crystal, method, remark, predicted optical band gap (Tauc) [eV]
amorphous Si25Te36Se39, ML-r²SCAN with HSE06's shift, a learned potential made the glass; this method failed a lab check, 1.29
(Nb2O5)0.51(La2O3)0.49 glass, ML-r²SCAN with HSE06's shift, a learned potential made the glass; this method failed a lab check, 4.61
amorphous Au59Cs22Ge19 oxide, ML-r²SCAN with HSE06's shift, a learned potential made the glass; this method failed a lab check, 3.12
amorphous Hf82Co18 oxide, ML-r²SCAN with HSE06's shift, a learned potential made the glass; this method failed a lab check, 4.46
(SiO2)0.742(Nb2O5)0.258 glass, ML-r²SCAN with HSE06's shift, a learned potential made the glass; this method failed a lab check, 4.67
Fe41Ba21Ga11As27 glass, ML-r²SCAN with HSE06's shift, a learned potential made the glass; this method failed a lab check, 2.15
amorphous Sn26Sb16Te30Se28, ML-r²SCAN with HSE06's shift, a learned potential made the glass; this method failed a lab check, 0.71
(GeO2)0.446(BaO)0.425(TiO2)0.093(Bi2O3)0.036 glass, ML-r²SCAN with HSE06's shift, a learned potential made the glass; this method failed a lab check, 4.48
Si0.45Al0.23Sr0.16B0.16O1.238N0.272 glass, ML-r²SCAN with HSE06's shift, a learned potential made the glass; this method failed a lab check, 5.66
Ta74As12Se14 glass, ML-r²SCAN with HSE06's shift, a learned potential made the glass; this method failed a lab check, 2.76
Al10Ge27Se63 glass, ML-r²SCAN with HSE06's shift, a learned potential made the glass; this method failed a lab check, 1.60
(HfO2)0.713(Al2O3)0.17(TiO2)0.117 glass, ML-r²SCAN with HSE06's shift, a learned potential made the glass; this method failed a lab check, 4.34